Approximate values from a learned model (not first-principles results)

compound; space group; method; result
RuSn₂; P3̄m1, #164; ML-r2SCAN, quasi-harmonic to first order; r²SCAN orientation-averaged coefficient of linear thermal expansion at room temperature 11.6 10⁻⁶/K
Cu₆TiWS₈; F4̄3m, #216; ML-r2SCAN+rVV10; formation energy per atom -0.66 eV per atom